Estimated by a model fitted to DFT

We ran estimated HSE06 on Lu at a site normally held by Si as a nearest neighbour of substitutional Cl on the C site in 4H-SiC and found that its binding energy (positive if they attract) (Fermi level at mid-gap) is 2.34 eV.
When the Te_O-V_Zr pair in monoclinic ZrO2 in P21/c is calculated with ML-HSE06, the binding energy (positive if they attract) (between neutral defects) is 5.85 eV.
When a Si_Zn substitution paired with Zr in place of one Zn atom in zincite (ZnO) is calculated with ML-estimated HSE06, the association energy for Si_Zn(+2) + Zr_Zn(+2) + 2 e⁻ → Si_Zn–Zr_Zn(+2) is -0.87 eV.
When N_Co–V_Co pair in hcp Co is calculated with ML-estimated r2SCAN, the hopping barrier for long-range diffusion is 0.9 eV.
We ran surrogate HSE06 on Te on O's site next to interstitial H in alpha-Al2O3 (remark: shallow levels aren't counted) and found that its distance of the +1/-1 level below the conduction band is 2.44 eV.
When a single Be interstitial adjacent to F occupying one As site in In0.5Ga0.5As, with In and Ga in alternate (001) planes (the real alloy is mostly random) is calculated with surrogate HSE06, the binding energy of the 0 complex is 1.22 eV.
When the C_Ge-Mn_i pair in Ge-I is calculated with ML-estimated HSE06 (remark: shallow levels aren't counted), the energy of the +1/0 transition above the valence band top is 0.53 eV.
We ran estimated HSE06 on the Si_In-Ni_i complex in zinc-blende InP and found that its binding energy when E_F lies at the conduction band's bottom is 0.15 eV.
We ran ML-predicted HSE06 on Ca at a site normally held by Hf immediately neighbouring a single Be atom replacing Hf in monoclinic HfO2 (remark: shallow levels aren't counted) and found that its position of the -1/-2 level above the VBM is 1.41 eV.
When As on the O sublattice and I substituting for O on neighbouring sites in α-quartz SiO2 is calculated with surrogate HSE06, the fixed-charge binding energy for As_O(+2) + I_O(+1) → As_O–I_O(+3) is -0.29 eV.
When O-site Te with an adjacent O vacancy in the +2 charge state in TiO2 (rutile) is calculated with ML-predicted r2SCAN, the migration energy is 2.15 eV.
We ran estimated HSE06 on substitutional Si on the Ga site immediately neighbouring the Se_As substitutional defect in zinc-blende GaAs (remark: shallow levels aren't counted) and found that its transition level above valence band (+2/0) is 1.11 eV.
When Mg on Al's site next to interstitial C in wurtzite AlN is calculated with ML-predicted HSE06 (remark: shallow levels aren't counted), the ε(-1/-2) referenced to the valence band edge is 4.29 eV.
We ran ML-HSE06 on a complex of Si on the Hf sublattice and a single As atom replacing Si at nearest-neighbour separation in hafnon, HfSiO4 and found that its defect-pair binding energy for As_Si(+1) + Si_Hf(0) → As_Si–Si_Hf(+1) is 0.41 eV.
When a chlorine interstitial next to a H_i interstitial in wurtzite GaN is calculated with surrogate HSE06 (remark: shallow levels aren't counted), the transition level above valence band (+2/+1) is 1.75 eV.
We ran ML-HSE06 on Pd at a site normally held by Si and Sn at a site normally held by Si on neighbouring sites in c-Si (remark: shallow levels aren't counted) and found that its ε(+1/0) − E_V is 0.36 eV.